Estimates for ideal, clean interfaces

Within estimated r2SCAN+rVV10, Cmcm BaPd(111) on P-3m1 CaMg2As2(0001) (remark: this method failed a lab check: work of separation) is found to have a work of separation per unit area of 1.01 J/m^2.
a Pm-3m BaMoO₃ (111)/Cmcm YSi (010) junction was studied in estimated r2SCAN+rVV10, where its work of separation per unit area equals 1.64 J/m^2.
Fm-3m Ag(110) on Pm-3m Ni3Si(110) was studied in estimated r2SCAN+rVV10, where its work of separation per unit area equals 3.2 J/m^2.
Within estimated r2SCAN+rVV10, Im-3m Mo(110) on C2/c Pd5B2(100) is found to have a work of separation per unit area of 4.07 J/m^2.